# Machine-learning estimates for known or invented materials (not calculations)

When MoSr₃N₄ (space group Pmn2₁, orthorhombic) is calculated with ML-DFT-r2SCAN, the highest longitudinal piezoelectric charge constant d is 43.7 pC/N.
We ran ML-r2SCAN+rVV10 and r2SCAN on HgCd₂BeTe₄ (space group Pc, monoclinic) and found that its highest longitudinal piezoelectric charge constant d is 2.3 pC/N.
We ran ML-r2SCAN+rVV10 and r2SCAN on Zn₂Nb₂Mn₂Mg₈Se₁₅ (space group P2₁, monoclinic) and found that its highest longitudinal piezoelectric charge constant d is 5.2 pC/N.
When Ga₄CdP₄S (space group R3m, rhombohedral) is calculated with ML-r2SCAN+rVV10 and r2SCAN, the highest longitudinal piezoelectric charge constant d is 0.7 pC/N.
When KBa(NO2)3 (space group R3) is calculated with ML-DFT-r2SCAN, the highest longitudinal piezoelectric charge constant d is 7.5 pC/N.
We ran ML-DFT-r2SCAN on MgZn₃Se₄ (space group P-43m, cubic) and found that its highest longitudinal piezoelectric charge constant d is 1.0 pC/N.
We ran ML-r2SCAN and HSE06 on Cs₂SiO₄H₂ (space group P2₁, monoclinic) and found that its highest longitudinal piezoelectric charge constant d is 1.8 pC/N.
When Al₃Sr₃Ge₂SbO₁₄ (space group P321, trigonal) is calculated with ML-DFT-r2SCAN, the highest longitudinal piezoelectric charge constant d is 4.4 pC/N.
We ran ML-DFT-r2SCAN on Al₂SiO₅ (space group Imm2, orthorhombic) and found that its highest longitudinal piezoelectric charge constant d is 2.1 pC/N.
When LiH₄PO₈S (space group P2₁, monoclinic) is calculated with ML-r2SCAN+rVV10 and r2SCAN, the highest longitudinal piezoelectric charge constant d is 7.4 pC/N.
When Sn₄Cu₂Ba₄S₇O₇ (space group C2, monoclinic) is calculated with ML-r2SCAN and HSE06, the highest longitudinal piezoelectric charge constant d is 6.8 pC/N.
When GaInSr₂O₅ (space group Cmc2₁, orthorhombic) is calculated with ML-DFT-r2SCAN, the highest longitudinal piezoelectric charge constant d is 6.1 pC/N.
When ZnMgS₂ (space group P-4m2, tetragonal) is calculated with ML-r2SCAN+rVV10 and r2SCAN, the highest longitudinal piezoelectric charge constant d is 3.8 pC/N.
We ran ML-r2SCAN+rVV10 and r2SCAN on LaSCl (space group P3m1, trigonal) and found that its highest longitudinal piezoelectric charge constant d is 14.2 pC/N.
We ran ML-DFT-r2SCAN on Sr2Sc2O5 (space group Ima2) and found that its highest longitudinal piezoelectric charge constant d is 4.7 pC/N.
When Sn₂O₆S (space group P2₁2₁2, orthorhombic) is calculated with ML-r2SCAN+rVV10 and r2SCAN, the highest longitudinal piezoelectric charge constant d is 5.0 pC/N.